compound	space group	functional	predicted energy band gap [eV]
GaP2O6F	C2/c	ML-DFT (r2SCAN)	5.6
Re3Tc3CoB3	P63mc	ML-DFT (r2SCAN)	0.0
Ba9Gd3Zr3As2S2O18	R-3c	ML-r2SCAN+rVV10	0.1
Fe25As3P2F10	I4/mcm	ML-DFT (r2SCAN)	0.0